Surrogate-model predictions

We ran ML-estimated HSE06 hybrid DFT on the Mo-O pair (Mo_Hf–O_i) in ferroelectric orthorhombic hafnium oxide and found that its binding energy (> 0 is attractive) for neutral defects is 2.32 eV.

We ran ML-HSE06 hybrid DFT on the F-Mn pair (F_i–Mn_i) in Si (silicon) and found that its binding energy (> 0 is attractive) for F_i⁺ + Mn_i⁺ ⇌ (F_i-Mn_i)²⁺ is 0.39 eV.

We ran ML-HSE06 hybrid DFT on Ba on Ga's site next to Hf on Ga's site in wurtzite GaN in P63mc and found that its binding energy (> 0 is attractive) for E_F at the VBM is -0.11 eV.